| compound | space group | method | result |
|---|---|---|---|
| LiCoCrF6 | Cmcm | ML-HSE06 | optical dielectric constant 2.33 |
| Sr5Au2O8 | I4/mmm | ML-PBEsol | optical dielectric constant 4.86 |
| Mn6OF11 | Cm | ML-HSE06 | optical dielectric constant 2.92 |
| LaCoF7 | P-43m | ML-HSE06 | optical dielectric constant 2.54 |
| Si6B7P7H36 | R3m | ML-r2SCAN | electronic dielectric permittivity εel (r2SCAN meta-GGA) 2.65 |
| Cu2CdGeSe4 | Pmc21 | ML-r2SCAN | optical dielectric constant 10.8 |
| PbMoO4 | P-1 | ML-r2SCAN | optical dielectric constant 4.85 |
| CaSnO3 | Pnma | ML-r2SCAN | optical dielectric constant 3.93 |
| Mg3NbAl4In4Se17 | Cc | ML-r2SCAN | electronic dielectric permittivity εel (r2SCAN meta-GGA) 6.24 |
| CuHgP2O7 | C2 | ML-r2SCAN+U and HSE06 | optical dielectric constant 3.21 |
| BaSr2V3Cl3O9 | Pnma | ML-r2SCAN | electronic dielectric permittivity εel (r2SCAN meta-GGA) 3.46 |
| Mg4CdTe5 | I-4 | ML-r2SCAN+rVV10 and PBEsol+U | optical dielectric constant 5.80 |
| NaTlCd2Te4 | I-42m | ML-r2SCAN | electronic dielectric permittivity εel (r2SCAN meta-GGA) 7.84 |
| Y2O2S | P-3m1 | ML-HSE06 | optical dielectric constant 4.46 |
| Y2NiMnO6 | P21/c | ML-HSE06 | optical dielectric constant 5.32 |
| Ag2ZrF7 | C2/c | ML-HSE06 | optical dielectric constant 5.80 |